formula & space group & functional & mean electron mass [m_e] \\
\hline
RbBa2Ni2F11 & I4/mmm & ML-r2SCAN+U+rVV10 & 5.3 \\
Ga$_{2}$Sr$_{3}$O$_{6}$ & P2$_{1}$ & ML-r2SCAN meta-GGA & 0.42 \\
Sr$_{8}$Sb$_{5}$Br & Iba2 & ML-r2SCAN+rVV10 & 0.67 \\
VAcTeO$_{6}$ & P$\bar{3}$1c & ML-r2SCAN meta-GGA & 7.5 \\
As2S3 & C2/m & ML-r2SCAN+rVV10 & 0.33 \\
NaLiPb2Cl6 & P1 & ML-r2SCAN+rVV10 & 1.00 \\
Cu$_{2}$HfAc$_{2}$BaS$_{7}$ & I$\bar{4}$m2 & ML-r2SCAN+rVV10, without spin-orbit coupling, over all directions & 0.67 \\
ordered Sr$_{0.5}$Ca$_{0.5}$Mg$_{2}$MoN$_{4}$ & P2$_{1}$3 & ML-r2SCAN meta-GGA & 3.2 \\